film of SrO(100) on Li2O(111) | ML-r²SCAN+rVV10 (remark: this method failed a lab check) | ideal work of separation: 0.53 J/m^2
film of Sc2C(0001) on LiTl(111) | ML-r²SCAN+rVV10 (remark: this method failed a lab check) | ideal work of separation: 1.95 J/m^2
film of CsAu(110) on SnO2(110), coincidence cell 3 | ML-r²SCAN+rVV10 (remark: this method failed a lab check) | ideal work of separation: 1.03 J/m^2
film of AgAlTe2(101) on WN(0001) | ML-r²SCAN+rVV10 (remark: this method failed a lab check) | ideal work of separation: 2.42 J/m^2
film of Mg2NF(001) on SrO2(001) | ML-r²SCAN+rVV10 (remark: this method failed a lab check) | ideal work of separation: 0.67 J/m^2
film of ZrCoBi(110) on AgTaF6(102), coincidence cell 3 | ML-r²SCAN+rVV10 (remark: this method failed a lab check) | ideal work of separation: 1.21 J/m^2
film of TeO2(101) on CaF2(111) | ML-r²SCAN+rVV10 (remark: this method failed a lab check) | ideal work of separation: 0.41 J/m^2
Fm-3m Al(100) on Fm-3m LuS(100) | ML-r²SCAN+rVV10 (remark: this method failed a lab check) | ideal work of separation: 1.43 J/m^2
film of LaAsTe(101) on SnSe(100) [Pnma] | ML-r²SCAN+rVV10 (remark: this method failed a lab check) | ideal work of separation: 0.49 J/m^2
film of BaWO4(001) on SiS2(010) | ML-r²SCAN+rVV10 (remark: this method failed a lab check) | ideal work of separation: 0.29 J/m^2
film of TiC(100) on ScAl3(110) | ML-r²SCAN+rVV10 (remark: this method failed a lab check) | ideal work of separation: 2.25 J/m^2
film of CaS(100) on YPO4(100) | ML-r²SCAN+rVV10 (remark: this method failed a lab check) | ideal work of separation: 0.71 J/m^2
P63/mmc Ti2AlN(0001) on P42/mnm Ti2N(110), fit 3 | ML-r²SCAN+rVV10 (remark: this method failed a lab check) | ideal work of separation: 3.97 J/m^2
film of In(110) on KLaO2(10-14), coincidence cell 3 | ML-r²SCAN+rVV10 (remark: this method failed a lab check) | ideal work of separation: 0.63 J/m^2
film of Sb2Te(0001) on SiGe(110), coincidence cell 2 | ML-r²SCAN+rVV10 (remark: this method failed a lab check) | ideal work of separation: 0.86 J/m^2
Pnma Ca2Si(100) on C2/m Ga2O3(100) | ML-r²SCAN+rVV10 (remark: this method failed a lab check) | ideal work of separation: 1.12 J/m^2